Machine-learning estimates for real and hypothetical materials:

ML-r2SCAN+rVV10 gives a-Si0.74Al0.26O0.803N0.712 (remark: a learned potential made the glass) a modulus of elasticity of 167 GPa. ML-r2SCAN+rVV10 predicts that amorphous Sn34Te27S39 (remark: a learned potential made the glass) has a modulus of elasticity of 25.1 GPa. ML-r2SCAN+rVV10 gives a-(GeO2)0.52(TeO2)0.32(WO3)0.16 (remark: a learned potential made the glass) a modulus of elasticity of 50.1 GPa. ML-r2SCAN+rVV10 predicts that amorphous Ti9Na5Te50Se36 (remark: a learned potential made the glass) has a modulus of elasticity of 20.4 GPa. ML-r2SCAN+rVV10 predicts that amorphous Si44Cu24Co24B8 oxide (remark: a learned potential made the glass) has a modulus of elasticity of 63 GPa. ML-r2SCAN+rVV10 predicts that amorphous Hf36Y33Mg31 oxide (remark: a learned potential made the glass) has a modulus of elasticity of 129 GPa. ML-r2SCAN+rVV10 predicts that amorphous Zr71Hf22Ge7 oxide (remark: a learned potential made the glass) has a modulus of elasticity of 138 GPa. ML-r2SCAN meta-GGA gives Fe76Al9B15 metallic glass (remark: a learned potential made the glass; the modulus is about 15% above a fully relaxed glass's) a modulus of elasticity of 159 GPa. ML-r2SCAN+rVV10 gives amorphous Zr39Zn32As27In2 oxide (remark: a learned potential made the glass) a modulus of elasticity of 97 GPa. ML-r2SCAN+rVV10 predicts that amorphous As49In44W7 oxide (remark: a learned potential made the glass) has a modulus of elasticity of 72 GPa. ML-r2SCAN+rVV10 predicts that a-Zr0.78La0.22O1.594N0.197 (remark: a learned potential made the glass) has a modulus of elasticity of 122 GPa. ML-r2SCAN+rVV10 gives amorphous Hf32Sb68 (remark: a learned potential made the glass) a modulus of elasticity of 58 GPa. ML-r2SCAN+rVV10 predicts that a-Sb36Te25S39 (remark: a learned potential made the glass) has a modulus of elasticity of 20.4 GPa. ML-r2SCAN meta-GGA predicts that Co65Zr14B21 metallic glass (remark: a learned potential made the glass; the modulus is about 15% above a fully relaxed glass's) has a modulus of elasticity of 167 GPa. ML-r2SCAN+rVV10 predicts that amorphous Co30Zn29Sn22In19 oxide (remark: a learned potential made the glass) has a modulus of elasticity of 108 GPa. ML-r2SCAN+rVV10 predicts that a-(SnO2)0.534(Lu2O3)0.186(TiO2)0.224(Al2O3)0.056 (remark: a learned potential made the glass) has a modulus of elasticity of 125 GPa.